Surrogate-model predictions

Q: What does ML-predicted r2SCAN+rVV10 give for Pna21 CdP2(100) on F-43m TmNiSb(110)?
A: The work of separation is 1.4 J/m^2.

Q: What does ML-predicted r2SCAN+rVV10 give for a film of α-Ge₃N₄ (101̄0) on orthorhombic ZnSb (010)?
A: The work of separation is 1.7 J/m^2.

Task: estimate the ML-predicted r2SCAN+rVV10 result for Pm-3m HoMg(100) on F-43m BN(111)A (remark: this method failed a lab check: work of separation).
Answer: work of separation 3.4 J/m^2

Q: What does ML-predicted r2SCAN+rVV10 give for a film of orthorhombic RuB₂ (100) on hexagonal MgB₂ (101̄0)?
A: The work of separation is 3.7 J/m^2.

Task: estimate the ML-predicted r2SCAN+rVV10 result for P21/m HfSe3(001) on Fm-3m LiF(100).
Answer: work of separation 0.3 J/m^2

Task: estimate the ML-predicted r2SCAN+rVV10 result for a film of rock-salt InTe (111) on rhombohedral RbLaO₂ (101̄4) (remark: this method failed a lab check: work of separation).
Answer: work of separation 0.5 J/m^2

Q: What does ML-predicted r2SCAN+rVV10 give for a film of tetragonal Ba₂ZnN₂ (001) on cubic ZnGa₂O₄ (100)?
A: The work of separation is 1.9 J/m^2.

Q: What does ML-predicted r2SCAN+rVV10 give for a film of trigonal SrGeTeO₆ (112̄2) on rhombohedral RbTmO₂ (101̄4)?
A: The work of separation is 0.9 J/m^2.

Task: estimate the ML-predicted r2SCAN+rVV10 result for a film of cubic VN (100) on half-Heusler YPtSb (100) (remark: this method failed a lab check: work of separation).
Answer: work of separation 1.5 J/m^2

Q: What does ML-predicted r2SCAN+rVV10 give for a film of tetragonal NiF₂ (110) on cubic ZnS (110)?
A: The work of separation is 0.4 J/m^2.

Task: estimate the ML-predicted r2SCAN+rVV10 result for the interface between Be (0001) and N-ended antiperovskite-structured Ti₃AlN (111) (remark: this method has passed no lab check, and failed one on pairs that react).
Answer: work of separation 3.2 J/m^2

Task: estimate the ML-predicted r2SCAN+rVV10 result for P-3m1 Sm2O2S(01-11) on I-42d CaGeN2(001).
Answer: work of separation 1.6 J/m^2

Q: What does ML-predicted r2SCAN+rVV10 give for the interface between La (001) and fluorite-structured CaF₂ (111) (remark: this method failed a lab check: a work of adhesion's change between two substrates)?
A: The work of separation is 0.5 J/m^2.

Q: What does ML-predicted r2SCAN+rVV10 give for a film of trigonal Ni₂In₃ (011̄1) on rhombohedral Ti₈C₅ (011̄2)?
A: The work of separation is 2.9 J/m^2.

Task: estimate the ML-predicted r2SCAN+rVV10 result for a film of tetragonal Ga₂AsP (112) [zincblende (110)] on perovskite YCrO₃ (001).
Answer: work of separation 1.6 J/m^2

Q: What does ML-predicted r2SCAN+rVV10 give for a film of tetragonal MoO₂ (101) on pyroxene-type BiGaO₃ (001) (remark: this method failed a lab check: work of separation)?
A: The work of separation is 1.7 J/m^2.